Surrogate-model predictions for known or invented materials (not first-principles results):

ML-DFT-HSE06 run on rhombohedral neodymium aluminium borate (10-10), from the bulk band edges (remark: 4f levels left out) finished: VBM depth below vacuum = 8.6 eV
ML-r2SCAN+U run on Fe6ZnHgCa8Si16O48 (001) in C2, from the bulk band edges finished: VBM depth below vacuum = 5.0 eV
ML-DFT-HSE06 run on K7O2I2Br in I4/mmm, (001) surface, from the bulk band edges finished: VBM depth below vacuum = 3.3 eV
ML-DFT-HSE06 run on Nb3Cs3O4F10 (010) in Cm, from the bulk band edges finished: VBM depth below vacuum = 7.2 eV
ML-DFT-HSE06 run on SnTiPbO6 (100) in Pca2_1, from the bulk band edges finished: VBM depth below vacuum = 8.6 eV
ML-DFT-r2SCAN run on Cu2CaS2 (210) in Pnma, from the bulk band edges finished: VBM depth below vacuum = 4.3 eV
ML-DFT-HSE06 run on RbDySe2 in R-3m, (10-11) surface, from the bulk band edges (remark: 4f levels left out) finished: VBM depth below vacuum = 4.6 eV
ML-DFT-HSE06 run on Pt3Cd3I4O16 (10-1) in P2_1, from the bulk band edges finished: VBM depth below vacuum = 6.5 eV
ML-DFT-HSE06 run on RbTeO2F (10-1) in P2_1/m, from the bulk band edges finished: VBM depth below vacuum = 6.4 eV
ML-DFT-HSE06 run on Ag2GeS2O in Cmc21, (110) surface, from the bulk band edges finished: VBM depth below vacuum = 6.4 eV
ML-DFT-r2SCAN run on scandium sesquioxide (100) in Cmc2_1, from the bulk band edges finished: VBM depth below vacuum = 6.1 eV
ML-DFT-r2SCAN run on RhKP2O7 (001) in P2_1/c, from the bulk band edges finished: VBM depth below vacuum = 6.7 eV
ML-DFT-HSE06 run on PdGd2RaO5 (100) in P4/mbm, from the bulk band edges finished: VBM depth below vacuum = 4.1 eV
ML-DFT-r2SCAN run on arsenopyrite-type rhodium diantimonide (010), from the bulk band edges finished: VBM depth below vacuum = 4.9 eV
ML-DFT-HSE06 run on TaAsO4 in Pnma, (010) surface, from the bulk band edges finished: VBM depth below vacuum = 7.6 eV
ML-DFT-r2SCAN run on OsNiF6 (11-20) in R-3, from the bulk band edges finished: VBM depth below vacuum = 7.0 eV